Predictions of a model fitted to DFT (not first-principles results)

Compound & Functional & Remark & Estimated band gap E$_{g}$ including band-tail states [eV] \\
\hline
tellurium lanthanum aluminum oxide glass (La/(Te+La+Al) = 0.37, Al/(Te+La+Al) = 0.12) & ML-HSE06 & a learned potential made the glass & 4.0 \\